Machine-learning estimates for materials that may not exist (not first-principles results):

ML-HSE06+SOC predicts that InAs0.3125P0.6875/Al0.375Ga0.625As on GaP(110) (remark: this method failed a lab check) has a barrier height for electrons going from InAs₀.₃₁₂₅P₀.₆₈₇₅ to Al₀.₃₇₅Ga₀.₆₂₅As of 0.61 eV.
ML-HSE06+SOC predicts that the In₀.₃₁₂₅Ga₀.₆₈₇₅As/GaAs heterojunction grown on AlP₀.₈₁₂₅Sb₀.₁₈₇₅(001) (remark: this method failed a lab check) has a barrier height for electrons going from In₀.₃₁₂₅Ga₀.₆₈₇₅As to GaAs of 0.31 eV.
ML-HSE06+SOC predicts that the In₀.₃₁₂₅Ga₀.₆₈₇₅As₀.₂₅Sb₀.₇₅/In₀.₅₆₂₅Ga₀.₄₃₇₅As₀.₇₅Sb₀.₂₅ heterojunction grown on In₀.₅₆₂₅Al₀.₄₃₇₅P(001) (remark: this method failed a lab check) has a barrier height for electrons going from In₀.₃₁₂₅Ga₀.₆₈₇₅As₀.₂₅Sb₀.₇₅ to In₀.₅₆₂₅Ga₀.₄₃₇₅As₀.₇₅Sb₀.₂₅ of -0.35 eV.
ML-HSE06+SOC predicts that the In₀.₇₅Al₀.₂₅As/CdS₀.₇₅Se₀.₁₂₅Te₀.₁₂₅ heterojunction grown on InP(110) (remark: this method failed a lab check) has a barrier height for electrons going from In₀.₇₅Al₀.₂₅As to CdS₀.₇₅Se₀.₁₂₅Te₀.₁₂₅ of -0.19 eV.
ML-HSE06+SOC gives In0.75Ga0.25As/CdS0.3125Se0.6875 on Al0.5625Ga0.4375Sb(001) (remark: this method failed a lab check) a barrier height for electrons going from In₀.₇₅Ga₀.₂₅As to CdS₀.₃₁₂₅Se₀.₆₈₇₅ of 0.35 eV.
ML-HSE06+SOC predicts that the Hg₀.₄₃₇₅Cd₀.₅₆₂₅S/InP heterojunction grown on InP(001) (remark: this method failed a lab check) has a barrier height for electrons going from Hg₀.₄₃₇₅Cd₀.₅₆₂₅S to InP of 0.62 eV.
ML-HSE06+SOC gives the Si₀.₇₅Ge₀.₂₅/Si₀.₅₆₂₅Ge₀.₄₃₇₅ heterojunction grown on Si₀.₅Ge₀.₅(001) (remark: this method failed a lab check) a barrier height for electrons going from Si₀.₇₅Ge₀.₂₅ to Si₀.₅₆₂₅Ge₀.₄₃₇₅ of 0.18 eV.
ML-HSE06+SOC predicts that the Hg₀.₅₆₂₅Zn₀.₄₃₇₅S/In₀.₁₂₅Ga₀.₈₇₅As₀.₈₁₂₅Sb₀.₁₈₇₅ heterojunction grown on GaAs(001) (remark: this method failed a lab check) has a barrier height for electrons going from Hg₀.₅₆₂₅Zn₀.₄₃₇₅S to In₀.₁₂₅Ga₀.₈₇₅As₀.₈₁₂₅Sb₀.₁₈₇₅ of 0.69 eV.
ML-HSE06+SOC predicts that In0.375Ga0.625As/MgSe0.625Te0.375 on InP(110) (remark: this method failed a lab check) has a barrier height for electrons going from In₀.₃₇₅Ga₀.₆₂₅As to MgSe₀.₆₂₅Te₀.₃₇₅ of 1.17 eV.
ML-HSE06+SOC predicts that the In₀.₂₅Ga₀.₇₅As/GaAs₀.₁₈₇₅P₀.₈₁₂₅ heterojunction grown on GaSb(001) (remark: this method failed a lab check) has a barrier height for electrons going from In₀.₂₅Ga₀.₇₅As to GaAs₀.₁₈₇₅P₀.₈₁₂₅ of 0.27 eV.
ML-HSE06+SOC gives the InAs₀.₉₃₇₅Sb₀.₀₆₂₅/Zn₀.₅Mg₀.₅S₀.₂₅Te₀.₇₅ heterojunction grown on InAs(001) (remark: this method failed a lab check) a barrier height for electrons going from InAs₀.₉₃₇₅Sb₀.₀₆₂₅ to Zn₀.₅Mg₀.₅S₀.₂₅Te₀.₇₅ of 1.39 eV.
ML-HSE06+SOC predicts that the In₀.₁₈₇₅Al₀.₆₈₇₅Ga₀.₁₂₅P/InP heterojunction grown on Ge(110) (remark: this method failed a lab check) has a barrier height for electrons going from In₀.₁₈₇₅Al₀.₆₈₇₅Ga₀.₁₂₅P to InP of -0.21 eV.
ML-HSE06+SOC gives In0.3125Al0.3125Ga0.375N/Mg0.25Cd0.25Zn0.5O on Mg0.375Zn0.625O(0001) (remark: this method failed a lab check) a barrier height for electrons going from In₀.₃₁₂₅Al₀.₃₁₂₅Ga₀.₃₇₅N to Mg₀.₂₅Cd₀.₂₅Zn₀.₅O of -0.15 eV.
ML-HSE06+SOC predicts that the In₀.₃₁₂₅Ga₀.₆₈₇₅Sb/Al₀.₆₂₅Ga₀.₃₇₅P₀.₀₆₂₅Sb₀.₉₃₇₅ heterojunction grown on InAs(110) (remark: this method failed a lab check) has a barrier height for electrons going from In₀.₃₁₂₅Ga₀.₆₈₇₅Sb to Al₀.₆₂₅Ga₀.₃₇₅P₀.₀₆₂₅Sb₀.₉₃₇₅ of 0.42 eV.
ML-HSE06+SOC gives the In₀.₅Ga₀.₅As₀.₈₁₂₅P₀.₁₈₇₅/ZnTe heterojunction grown on InAs₀.₅₆₂₅P₀.₄₃₇₅(001) (remark: this method failed a lab check) a barrier height for electrons going from In₀.₅Ga₀.₅As₀.₈₁₂₅P₀.₁₈₇₅ to ZnTe of 1.35 eV.
ML-HSE06+SOC gives GaP/ZnSe0.625Te0.375 on In0.1875Ga0.8125P(001) (remark: this method failed a lab check) a barrier height for electrons going from GaP to ZnSe₀.₆₂₅Te₀.₃₇₅ of 0.11 eV.